Wherever a method is named below, the value is a machine-learned estimate of what it would give, not a calculation or measurement. Some random noise has been added.

Question: For the Rh(111)/cubic perovskite-type KTaO₃(110) junction incorporating N at 0.55 monolayer coverage (remark: not checked against measurements), what is the impurity-modified work of separation in ML-estimated r2SCAN? Answer: 0.03 J m-2.
We report the ML-estimated HSE06 E$_{bind}$ for neutral pair from neutral constituents (energy released on pairing) for B replacing Ge neighboring Ga replacing Si in zinc-blende SiGe (alloy in an ordered configuration) as about 0.1 eV.
Modelling a complex of substitutional S and substitutional Ti in diamond cubic elemental silicon with ML-estimated HSE06, one finds that the binding energy (positive if they attract) (between neutral defects) is 1.8 eV.
Within the ML-estimated HSE06 approximation, the binding energy of the complex (positive means attraction) for neutral pair from neutral constituents for aluminum-site zinc paired with a nitrogen self-interstitial (Zn_Al–N_i) in wurtzite aluminum nitride takes the value about 1.6 eV.
In this work, the relaxed work of separation for Ag(111) on B-terminated CuAl2-type W₂B(001) with N at 0.31 monolayer coverage trapped beneath the film (remark: this method has passed no lab check, and failed one on pairs that react) at the ML-estimated r2SCAN+rVV10 level is 1.50 J m-2.
Note on the Fe_i-S_N complex in 2H-AlN: pairing energy (positive = bound) for neutral pair from neutral constituents with ML-estimated HSE06 is 0.6 eV.
For Nb(110) on TiO2-terminated cubic perovskite-type BaTiO₃(001) with 4.2 atoms/nm² of S where the two meet (remark: this method failed a lab check: a work of adhesion's change between two substrates), the relaxed adhesion energy (work per area to split the interface, minimized over which surface keeps the impurity) expected from ML-estimated r2SCAN+rVV10 is 0.6 J m-2.
If ML-estimated HSE06 is used for substitutional Br on the O site neighboring substitutional Sc on the Ge site in rutile GeO₂, the resulting binding energy (positive if they attract) (between neutral defects) is 3.7 eV.
The binding energy (positive if they attract) (between neutral defects) obtained with ML-estimated HSE06 for Bi on O's site next to interstitial Zn in MgO (Fm-3m) is 6.4 eV.
Next is the complex formed when an extra Ni atom between lattice sites joins the Se2V complex in Si (remark: all defects neutral), where ML-estimated HSE06 puts the binding energy of the added interstitial at 2.59 eV.
For rutile-type SnO₂(110) coated with Rh(001), with Cl at 0.15 monolayer coverage at the boundary (remark: this method failed a lab check: a work of adhesion's change between two substrates), the interfacial work of separation (both surfaces relaxed, impurity retained by the one that binds it more strongly) expected from ML-estimated r2SCAN+rVV10 is 1.4 J m-2.
The table lists the ML-estimated r2SCAN segregation energy for the N interstitial at the junction of Cd and SiGe(110) (remark: an idealized interface) as -1.2 eV.
The binding energy for neutral pair from neutral constituents (> 0 is attractive) obtained with ML-estimated HSE06 for a Mn interstitial complexed with a Na interstitial in hexagonal La2O3 (P-3m1) is about 1.3 eV.
For the bulk-to-interface transfer energy (dopant energy at the best interface site minus that in the semiconductor) of an interstitial C atom at the interface between Ta₂C and Ge(111) (remark: an idealized interface), ML-estimated r2SCAN yields -3.0 eV.
For an interstitial hafnium atom next to a palladium-on-scandium substitution in cubic scandium oxide (Ia-3, no. 206), the ML-estimated HSE06 binding energy Eb for neutral defects (positive = bound) is 6.2 eV.
With exchange and correlation described by ML-estimated r2SCAN, the best-site segregation energy for the HfN/Si(110) heterointerface hosting one Au atom in an interstitial position (remark: an idealized interface) is -1.8 eV.
Our ML-estimated HSE06 estimate of the neutral binding energy (referenced to the two isolated neutral defects, positive if pairing is favoured) for the C-on-Se substitution and Ca substituting for Mo on neighbouring sites in 1L-MoSe₂ is 1.20 eV.
For the In(101)/β-YF3-type YF₃(111) junction incorporating a sheet density of 2.5e14 F atoms per cm² (remark: this method failed a lab check: a work of adhesion's change between two substrates), we find the ML-estimated r2SCAN+rVV10 relaxed work of separation (impurity left on the energetically preferred surface) to be about 0.7 J m-2.
